## HfCu gate on Al2O3
ML-r2SCAN results
remark: a learned potential made the glass; this method failed a lab check
gate electrode EWF: 3.75 eV

## La0.61Ti0.2Zr0.19O1.695 glass
ML-r2SCAN with HSE06's shift results
remark: a learned potential made the glass; this method failed a lab check
estimated band gap energy by the Tauc method: 4.72 eV

## Ta15MoO40Cl (space group C2)
ML-r2SCAN results
electron effective mass: 1.18 m₀

## Bi2FeTe5 (space group P-1)
ML-r2SCAN+rVV10 results
estimated Eg: 0.00 eV

## P63mc BeO(10-10) on Ama2 Sr2SnS4(010)
ML-r2SCAN+rVV10 results
remark: this method failed a lab check
interfacial work of separation: 0.66 J/m^2

## FeCeSbO6(0001) surface (space group No. 163), from the bulk band edges
ML-HSE06 results
valence band maximum below the vacuum level: 8.78 eV

## Y3Ru4In (space group No. 166)
ML-r2SCAN results
elastic shear modulus: 51 GPa

## AlSb/In0.25Al0.75As0.25Sb0.75 heterostructure, (001) orientation, at the in-plane lattice constant of InAs
ML-HSE06 with spin–orbit coupling results
remark: this method failed a lab check
band offset CBM(In0.25Al0.75As0.25Sb0.75) − CBM(AlSb): 0.00 eV